These calculated values have been blurred a little, so none is exact.

The approximate r2SCAN with HSE06 band edges data give the electron barrier for AuAl2 on H-terminated diamond(110) (remark: this method failed its lab check) as about 4.70 eV.
Using approximate HSE06, we find that the transition level above valence band (0/-1) for vanadium (V, which isn't a vacancy) on Si's site in 3C-SiC (F-43m) is 1.9 eV.
At the approximate r²SCAN level, the migration barrier (along [0 1 0]) for interstitial N diffusion in aluminum oxide (C2/m, θ-phase, charge state -3) is about 1.08 eV.
Based on approximate r²SCAN, the segregation energy at the deepest site for C-doped Ir at 900 K is estimated at about -1.79 eV.
[approximate HSE06] The transition level above valence band (+6/+4) for the Be_Ga–N_O complex in β-gallium(III) oxide (C2/m) (remark: Be_Ga–N_O(+6) has rearranged away from the named sites; the host may rearrange around Be_Ga–N_O(+6); Be_Ga–N_O(+6) may not be converged; Be_Ga–N_O(+4) has rearranged away from the named sites; Be_Ga–N_O(+4) may not be converged; the host may rearrange around Be_Ga–N_O(+4)) is 0.3 eV.
The migration barrier (in all three dimensions) that approximate r²SCAN assigns to interstitial Au diffusion in boron arsenide (F-43m, zinc-blende, charge state +1) is 0.6 eV.
In approximate r²SCAN, the binding energy (positive if they attract) (F_O(+1) + H_i(+1) → F_O–H_i(+2)) associated with F on O's site next to interstitial H in InGaZnO4 (P2/m, an ordered alloy) is about -0.2 eV.
Method: approximate r²SCAN; property: transition level above valence band (-1/-2); structure: the Al_Si–Al_Si complex in β-silicon nitride; value: 1.14 eV.
The approximate HSE06 + spin-orbit coupling prediction for the hole barrier from the first layer into the second of InP/In0.25Ga0.75P0.5Sb0.5, (001) orientation, at the in-plane lattice constant of InP is about -0.73 eV.
The value we adopt for the approximate HSE06 migration barrier (within the (0 0 1) plane) of interstitial Ge diffusion in tungsten diselenide (P6_3/mmc, bulk 2H, charge state +2) (remark: r2SCAN's barrier changed by -0.14 eV from the smaller supercell to the larger, so it may not be converged in the cell's size) is about 1.1 eV.
At the approximate r²SCAN level, the transition level above valence band (0/-2) for the La_Hf–H_i complex in o-hafnia (Pca2_1) is 3.29 eV.
As for the Ir Σ19(331) GB + N (interstitial, site 1), the segregation energy per defect with approximate r²SCAN comes out at about -0.8 eV.
